Estimates only: a machine-learned model predicted what each named method would give, and no value below is a calculation or measurement. Some random noise has been added.

The ML-HSE06 number for the binding energy (drop in energy from two distant neutral defects to one neutral pair) of the nearest-neighbour pair of substitutional Cl and the Ca_Ge substitutional defect in germanium is about 3.2 eV.
The table lists the ML-HSE06 neutral-state binding energy for a vacancy on the Si sublattice next to vanadium occupying one Ge site in SiGe, ordered as zinc blende (the real alloy is random) as 2.48 eV.
The ML-HSE06 data give the defect binding energy (pair and separate parts all uncharged, positive means bound) for SnO2 (P42/mnm) with the V_O defect sitting right next to a single B atom replacing Sn as 3.2 eV.
Modelling a defect pair in Ge (Fd-3m) with a single Ti atom replacing Ge next to the H interstitial (remark: all defects neutral) with ML-HSE06, one finds that the pair binding energy is 2.07 eV.
The binding energy of the added interstitial for a single Se4V defect in germanium after capturing a single Al interstitial (remark: all defects neutral), according to ML-HSE06, is 2.0 eV.
Question: For a defect pair in silicon with Br occupying one Si site next to the Be_Si substitutional defect, what is the binding energy (cost of moving the two defects far apart, all species neutral) in ML-HSE06? Answer: 2.80 eV.
Density functional theory with ML-HSE06 puts the binding energy (energy released when two neutral defects form a neutral pair) for W on the Ge sublattice adjacent to one Nb atom in an interstitial position in Ge (Fd-3m) at 2.5 eV.
When substitutional Be at the interface that Si(111) forms with CrGe (remark: an idealized interface) is treated with ML-r2SCAN, the segregation energy (negative when the best interface site is more stable than a site inside the semiconductor) is about -2.5 eV.
If ML-r2SCAN is used for a single Hf interstitial at the interface of Si(001) with an overlayer of Sb (remark: an idealized interface), the resulting energy of segregation (dopant at the optimal interface site minus dopant in the semiconductor) is -0.9 eV.
ML-r2SCAN+rVV10 relaxed adhesion energy (work per area to split the interface, minimized over which surface keeps the impurity) for the Co(0001)/rock salt-type TiN(110) interface after the addition of B at a dose of 4.8e14 cm^-2 (remark: this method has passed no lab check, and failed one on pairs that react): 3.8 J/m2.
For the relaxed work of adhesion of the Al(001)/β-gallia-type Ga2O3(010) interface with 5.8 atoms of B per square nanometre (remark: this method failed a lab check: a work of adhesion's change between two substrates), ML-r2SCAN+rVV10 yields 2.1 J/m2.
The ML-HSE06 data give the binding energy for the Te_O substitutional defect directly beside Sb substituting for Zn in crystalline InGaZnO4, with Ga and Zn ordered in rows (remark: all defects neutral) as -0.26 eV.
